Estimated by a model fitted to DFT

Within estimated HSE06 hybrid DFT, a Re$_{Si}$-Li$_{i}$ pair in quartz (SiO$_2$) [P3$_2$21, no. 154] (remark: shallow levels aren't counted) is found to have an E$_c$ − ε(2+/3+) of 6.51 eV.
Within surrogate HSE06 hybrid DFT, a Mg$_{Si}$-O$_{Si}$ pair in 4H-SiC (remark: shallow levels aren't counted) is found to have an ε(2-/1-) − E$_v$ of 2.18 eV.
Within estimated HSE06 hybrid DFT, a P$_{Hf}$-O$_{i}$ pair in m-HfO$_2$ (remark: shallow levels aren't counted) is found to have an ε(1+/2+) − E$_v$ of 0.9 eV.